Surrogate-model predictions

When CdCaKF5 [No. 15] is calculated with ML-r2SCAN+SOC, the valence-band spin splitting Δv is 0.0 meV. We ran ML-r2SCAN on Ru2Cu4Ca [No. 166] and found that its mean imaginary part of the interband dielectric function from 800 to 2500 nm is 41. When Zn3LaP3 [No. 176] is calculated with ML-r2SCAN+rVV10, the total magnetic moment per atom is 0.00 Bohr magnetons per atom. We ran ML-r2SCAN on Ir2AlO6 [No. 162] and found that its energetic preference for ferromagnetism over the lowest-lying alternative ordering is -1 meV per magnetic atom. We ran ML-HSE06 on ordered SrZr0.75Ti0.25O3 [No. 2] and found that its atomic volume is 13 A^3/atom. When Pt4IrCo4 [No. 139] is calculated with ML-r2SCAN, the imaginary part of the dielectric function at 633 nm is 29. When LaF3 [No. 223] is calculated with ML-r2SCAN, the E is 106 GPa. We ran ML-HSE06 on a Mo2IrS4(132) slab [No. 2] (from the bulk band edges) and found that its electron affinity χ is 4.4 eV. We ran ML-r2SCAN+rVV10 on Sr2PdCu [P63/mmc] and found that its transverse elastic wave velocity vt is 1.6 km/s. We ran ML-r2SCAN on Au2Pd5Sc [No. 55] and found that its imaginary part of the interband dielectric function at 1.25 eV is 35. When Na2Rh2HfS6 [C2/m] is calculated with ML-r2SCAN+rVV10 shifted to the HSE06 gap, the direct absorption onset at α = 10 μm⁻¹ is 2.6 eV. When Ti4SiAsN2 [No. 187] is calculated with ML-r2SCAN, the absorption cross section per unit volume of a small sphere in water from 400 to 700 nm is 15 μm²/μm³. We ran ML-r2SCAN on Sn2InTiGe2 [No. 137] and found that its elastic constant C13 is 44 GPa. We ran ML-r2SCAN on Bi2GaLa [No. 123] and found that its phonon contribution to the Helmholtz free energy (T = 600 K) is -276 meV atom⁻¹. We ran ML-r2SCAN+rVV10 and r2SCAN on RhI3 [No. 12] and found that its integrated IR intensity (strongest peak) is 56 km/mol. We ran ML-r2SCAN on In2Mg2Sr [No. 139] and found that its longitudinal sound velocity is 3.9 km/s.